Surrogate-model predictions

Compound	Functional	Remark	Work of separation [J/m2]
rock-salt LaBi(100)/trigonal Ni2In3(01-11) interface	surrogate r2SCAN+rVV10	-	1.19
Pt(111) on MoSi-ended Mo3Si(001) (A15 structure)	surrogate r2SCAN+rVV10	this method has passed no lab check, and failed one on pairs that react	4.85
L12 HfIr3(111)/cubic Si(110) interface	surrogate r2SCAN+rVV10	this method failed a lab check: work of separation	4.29
hexagonal NbAu2(11-20)/hexagonal Co(10-11) interface	surrogate r2SCAN+rVV10	-	4
hexagonal Pd2Si(0001)/orthorhombic Ca3AsN(110) interface	surrogate r2SCAN+rVV10	this method failed a lab check: work of separation	1.52
cubic LaRh2(110)/trigonal Si3N4(10-10) interface	surrogate r2SCAN+rVV10	this method failed a lab check: work of separation	3.58
cubic LaRh2(100)/cubic Cu3Au(110) interface	surrogate r2SCAN+rVV10	-	2.99
tetragonal Pd4Se(110)/tetragonal Ba3In2O6(001) interface	surrogate r2SCAN+rVV10	this method failed a lab check: work of separation	1.46
bcc V(100)/cubic AlAs(100) interface	surrogate r2SCAN+rVV10	this method failed a lab check: work of separation	3
P4/mmm TaRu(111) on Cmcm ZrSi(111)	surrogate r2SCAN+rVV10	-	3.68
orthorhombic Au2O3(100)/ε-GaSe(0001) interface	surrogate r2SCAN+rVV10	-	0.46
orthorhombic Ag2SO4(001)/trigonal MgAl2C2(0001) interface	surrogate r2SCAN+rVV10	-	1.78